These calculated values have been blurred a little, so none is exact.

Question: For C on O's site next to Zr on In's site in bixbyite In2O3 (Ia-3), what is the binding energy (positive if they attract) (between neutral defects) in approximate HSE06? Answer: -0.3 eV.
The binding energy (positive if they attract) (between neutral defects) obtained with approximate HSE06 for a pair made of a substitutional fluorine impurity at the oxygen site and a substitutional fluorine impurity at the oxygen site (FO–FO) in hafnon (HfSiO$_4$) (remark: F_O–F_O(0) has rearranged away from the named sites; the host may rearrange around F_O–F_O(0)) is 2.77 eV.
Applied to a pair made of a substitutional beryllium impurity at the silicon site and a substitutional sulfur impurity at the carbon site (BeSi–SC) in 4H-SiC, approximate HSE06 gives the binding energy (positive if they attract) (between neutral defects) as about 6.97 eV.
Density functional theory with approximate HSE06 puts the binding energy (positive if they attract) (between neutral defects) for N on O's site next to interstitial H in anatase TiO2 (I41/amd) at about 2.54 eV.
Question: For a pair made of a substitutional carbon impurity at the oxygen site and a substitutional tin impurity at the gallium site (CO–SnGa) in beta-Ga$_2$O$_3$ (C2/m, monoclinic), what is the binding energy (positive if they attract) (between neutral defects) in approximate HSE06? Answer: 0.7 eV.
Note that the approximate HSE06 binding energy (positive if they attract) (between neutral defects) for a pair made of a substitutional molybdenum impurity at the tungsten site and a missing tungsten atom (MoW–VW) in 2H-WS$_2$ is -0.48 eV.
The entry for a pair made of a substitutional boron impurity at the silicon site and a substitutional phosphorus impurity at the carbon site (BSi–PC) in 4H-SiC (remark: B_Si–P_C(0) can rearrange into a lower defect) records the approximate HSE06 binding energy (positive if they attract) (between neutral defects) as about 4.6 eV.
With the approximate HSE06 functional, the binding energy (positive if they attract) (between neutral defects) for a pair made of a substitutional lithium impurity at the gallium site and the fluorine interstitial (Li$_{Ga}$–F$_{i}$) in wurtzite GaN (remark: Li_Ga–F_i(0) can rearrange into a lower defect; Li_Ga–F_i can rearrange into a lower defect; F_i can rearrange into a lower defect) works out to 2.38 eV.
The approximate HSE06 prediction for the binding energy (positive if they attract) (between neutral defects) of a pair made of a substitutional magnesium impurity at the zinc site and a substitutional nitrogen impurity at the oxygen site (MgZn–NO) in InGaZnO$_4$ (P2/m, monoclinic, chemically ordered alloy) is about 0.08 eV.
System: a pair made of a substitutional gallium impurity at the aluminum site and a substitutional gallium impurity at the aluminum site (GaAl–GaAl) in θ-Al$_2$O$_3$ (C2/m, monoclinic); functional: approximate HSE06; binding energy (positive if they attract) (between neutral defects): -0.07 eV.
Entry for a pair made of a substitutional carbon impurity at the oxygen site and a substitutional tin impurity at the gallium site (CO–SnGa) in beta-Ga$_2$O$_3$: approximate HSE06 binding energy (positive if they attract) (between neutral defects) = 1.3 eV.
Using approximate HSE06, we find that the binding energy (positive if they attract) (between neutral defects) for a pair made of a substitutional magnesium impurity at the gallium site and a substitutional oxygen impurity at the arsenic site (MgGa–OAs) in zinc blende GaAs is about 1.80 eV.
Note that the approximate HSE06 binding energy (positive if they attract) (between neutral defects) for a vacancy of Cd next to a vacancy of Te in zinc-blende CdTe (F-43m) is 2.58 eV.
